According to ML-HSE06 with spin–orbit coupling, the interface of GaAs0.8125P0.1875 with Hg0.0625Zn0.9375Te on a (001) GaAs0.8125P0.1875 substrate (remark: this method failed a lab check) has a conduction band offset Ec(Hg0.0625Zn0.9375Te) − Ec(GaAs0.8125P0.1875) of 0.34 eV.

According to ML-HSE06 with spin–orbit coupling, GaAs/Ge0.875Sn0.125 on AlAs0.125P0.875(110) (remark: this method failed a lab check) has a conduction band offset Ec(Ge0.875Sn0.125) − Ec(GaAs) of -0.53 eV.

At the ML-HSE06 with spin–orbit coupling level, the interface of In0.75Al0.25P0.9375Sb0.0625 with In0.1875Al0.625Ga0.1875P on a (001) AlAs substrate (remark: this method failed a lab check) shows a conduction band offset Ec(In0.1875Al0.625Ga0.1875P) − Ec(In0.75Al0.25P0.9375Sb0.0625) of -0.16 eV.

According to ML-HSE06 with spin–orbit coupling, the interface of In0.5Ga0.5P with In0.125Ga0.875As0.4375Sb0.5625 on a (001) InP substrate (remark: this method failed a lab check) has a conduction band offset Ec(In0.125Ga0.875As0.4375Sb0.5625) − Ec(In0.5Ga0.5P) of -0.05 eV.